compound & symmetry & system & method & remark & result \\
\hline
TaVGaC & P-6m2 & - & ML-r2SCAN, quasi-harmonic to first order & - & average linear CTE at room temperature (r2SCAN) 7.1 ppm/°C \\
amorphous Ga62Se30Ge8 oxide & - & - & ML-r2SCAN+rVV10 & a learned potential made the glass & elastic modulus (E) 68 GPa \\
B2 TbMg(110)/orthorhombic YCuS2(100) stack & - & - & ML-r2SCAN+rVV10 with HSE06 band edges & this method failed a lab check; 4f levels left out & barrier height ΦBn 0.45 eV \\
Ba5TiSi2SO14 & P-3 & - & ML-r²SCAN & - & bulk modulus K 80 GPa \\
Sc2SnO(BO3)2 & R3 & - & ML-r²SCAN & - & effective mass (holes) 3.3 m0 \\
A15 niobium & - & single rhodium impurity atom & ML-r²SCAN & - & dissolution energy from the elemental solute -1.56 eV \\
amorphous CoNb (atomic ratio Co:Nb = 54:46) & - & - & ML-r²SCAN & a learned potential made the glass & density 8.80 g/cm^3 \\
O-ended PdCoO2(0001)–CuZn(110) interface & - & - & ML-r2SCAN+rVV10 & this method failed a lab check & interface separation energy 2.89 J/m2 \\
Cs2Cu3HfF12 & R-3m & - & ML-r2SCAN and HSE06 & - & electronic dielectric constant 2.23 \\
V7Sc2Mo2 (010) surface & C2/m & - & ML-r²SCAN & - & E_surf 2.09 J/m2 \\
amorphous Sb36Fe34Te30 & - & - & ML-r2SCAN with HSE06's shift & a learned potential made the glass; this method failed a lab check & estimated Tauc-plot optical bandgap 1.15 eV \\
RuSeO4 & Cmcm & (201) surface & ML-RPBE & - & E_ads of CH3 (RPBE) 0.39 eV \\
Al3AsTe3 & Cm & - & ML-r2SCAN+rVV10 & - & effective mass (holes) 0.61 m0 \\
YIrTa & Pnma & - & ML-r²SCAN & - & bulk modulus K 154 GPa \\
Sb-doped Ru at 600 K & - & - & ML-r²SCAN & - & GB segregation free energy -0.78 eV \\
Ag3Sn2Si3P6 & I-43m & interstitial H, in the growth that favours it most & ML-r2SCAN with HSE06 band edges & further charges may be stable & E_form (EF at midgap) 1.63 eV \\
Cd2Ge2AsP3 & C2 & interstitial H & an ML model of the study of a defect (r2SCAN, against HSE06's band edges) & further charges may be stable & formation energy of the defect with the Fermi level at mid-gap, under growth conditions that favour it 1.34 eV \\
tetragonal Sn(110)/orthorhombic Si2CN4(100) stack & - & - & ML-r2SCAN+rVV10 with HSE06 band edges & this method failed a lab check & barrier height ΦBn 3.43 eV \\
monolayer PtS2 on Bi(01-12) & - & - & ML-r2SCAN+rVV10 & - & work of adhesion W_adh for rigid separation 0.38 J/m2 \\
SrV2O6 (strontium metavanadate) & C2/m & (20-1) slab, from the bulk band edges & ML-HSE & - & ionisation energy 9.75 eV \\
amorphous Zr17.7La15.2Nb2.5O64.5 & - & - & ML-r2SCAN+rVV10 & a learned potential made the glass & E_form -3.67 eV atom⁻¹ \\
KMg2Fe2O4 & P21/c & - & ML-r²SCAN & - & heat of formation -1.97 eV atom⁻¹ \\
CoGe2S5 & C2/c & - & ML-r²SCAN & - & electron band mass 4.0 m0 \\
bcc Nb(110) with a cubic NbN(100) overlayer & - & - & ML-r2SCAN+rVV10 & this method failed a lab check & work of separation per unit area 3.39 J/m2 \\